Approximate values from a learned model.

ML-DFT (r2SCAN) run on Hf3Ti3Ge2Sb4 (space group P3m1, No. 156) finished: ΔE_f = -0.63 eV/atom